ML estimates for materials that may not exist.

formula  method  remark  W_sep [J/m^2]
bilayer of Co(OH)₂  ML-r2SCAN+rVV10  this method failed a lab check  0.621